| Formula | Symmetry | Method | Density-of-states mass m_d* for holes [m_0] |
|---|---|---|---|
| Nb4TeOF16 | Pbam | ML-r²SCAN+rVV10 | 12.0 |
| Ta2U2O11 | R-3m | ML-r²SCAN+rVV10 | 6.2 |
| SrMgF4 | Cmc21, orthorhombic | ML-r²SCAN+U | 14.7 |
| RbNaRe2O8 | C2/m, monoclinic | ML-r²SCAN | 10.4 |
| NaLi7O4 | R-3m | ML-r²SCAN | 4.7 |
| PrZrS4 | C2/m | ML-r²SCAN+rVV10 | 2.46 |
| Rb2CaPaSnS5 | F222, orthorhombic | ML-r²SCAN+rVV10 | 13.9 |
| La5Ti3N9 | Aea2 | ML-r²SCAN | 2.49 |
| RbH2SeI | Pmma, orthorhombic | ML-r²SCAN+rVV10 | 2.54 |
| La5Mo4O16 | P1 | ML-r²SCAN+U | 5.8 |
| Ba2PuZrO6 | Fm-3m | ML-r²SCAN | 8.1 |
| Al2ZrO5 | Cmc21 | ML-r²SCAN | 4.0 |